ML-r²SCAN gives LiMg2Ge3 (Pnnm) an imaginary part of the interband dielectric function at 1.5 eV of 14.3.